At the ML-r2SCAN level, monoclinic Re2AgRbO8 (space group C2/m) shows an electronic part of the relative permittivity (εel) of 3.06.

At the ML-HSE06 with spin–orbit coupling level, In0.6875Ga0.3125As0.75P0.25/In0.5Al0.5As0.875Sb0.125 on InAs(001) (remark: this method failed a lab check) shows a conduction band lineup (second layer measured from the first layer) of 0.48 eV.

According to ML-r2SCAN+rVV10, monoclinic CuCs4Sb2Br12 (space group C2/m) has a hole mass of 0.93 m₀.

At the ML-r2SCAN with HSE06 band edges level, a PtAl2/InGaAs2 (001) stack (remark: this method failed a lab check) shows an n-type barrier height of -0.02 eV.